Estimated by a model fitted to DFT

Within estimated r²SCAN+rVV10, a film of Sc₂C(0001) (P-3m1) on ZrNi₃(10-10) (P6₃/mmc) is found to have a work of separation per unit area of 3.73 J m-2.

a film of MoP(10-10) (P-6m2) on Pd₃S(001) (Cmcm) was studied in estimated r²SCAN+rVV10, where its work of separation per unit area equals 2.51 J m-2.

P6/mmm LaCu2(0001) on I4/mmm Rb2HgO2(101) was studied in estimated r²SCAN+rVV10 (remark: this method failed a lab check: work of separation), where its work of separation per unit area equals 2.07 J m-2.

Within estimated r²SCAN+rVV10, P6/mmm ThNi2(10-11) on P63/mmc Ru(0001) is found to have a work of separation per unit area of 4 J m-2.

Within estimated r²SCAN+rVV10, a film of HfSi₂(010) (Cmcm) on Cu₂ZnGeTe₄(001) (I-4) (remark: this method failed a lab check: work of separation) is found to have a work of separation per unit area of 2.1 J m-2.

Within estimated r²SCAN+rVV10, a film of RbCl(100) (Fm-3m) on P(010) (Cmce) is found to have a work of separation per unit area of 0.24 J m-2.

Within estimated r²SCAN+rVV10, Im-3m Li(100) on Pm-3m Ca3BiN(100) (remark: this method failed a lab check: work of separation) is found to have a work of separation per unit area of 1.12 J m-2.

a film of Hf₃AlN(001) (Cmcm) on NbP(101) (I4₁md) was studied in estimated r²SCAN+rVV10, where its work of separation per unit area equals 4.71 J m-2.

a film of LaGa₂(0001) (P6/mmm) on CaAgAs(10-10) (P-62m) was studied in estimated r²SCAN+rVV10 (remark: this method failed a lab check: work of separation), where its work of separation per unit area equals 2.34 J m-2.

a film of FePt(001) (P4/mmm) on Pd₂₀Te₇(11-20) (R-3) was studied in estimated r²SCAN+rVV10, where its work of separation per unit area equals 3.42 J m-2.

Within estimated r²SCAN+rVV10, a film of NiSb(10-10) (P6₃/mmc) on Mo₃Si(100) (Pm-3n) is found to have a work of separation per unit area of 2.9 J m-2.

a film of PdCu₃(100) (Pm-3m) on TmNiSb(110) (F-43m) was studied in estimated r²SCAN+rVV10 (remark: this method failed a lab check: work of separation), where its work of separation per unit area equals 2.65 J m-2.